A fitted model's guesses for possibly hypothetical materials:

We ran ML-HSE06 hybrid DFT on triclinic C9H6F4N4O2 in P-1, No. 2 and found that its estimated electronic band gap is 4.05 eV. When BaRa16Sr7NiBi7O48 in P-1 is calculated with ML-HSE06 hybrid DFT, the estimated electronic band gap is 1.74 eV.